Q: What does ML-r2SCAN give for Zn–Zr–Mg–O glass (34.1 at.% Zn, 6.5 at.% Zr, 6.1 at.% Mg and 53.3 at.% O) (remark: a learned potential made the glass)?
A: The static relative permittivity ε$_r$ is 14.

Q: What does ML-r2SCAN give for Ca$_3$O$_2$(WO$_4$) (space group Cmc2$_1$, #36)?
A: The electron band mass is 4 m_e.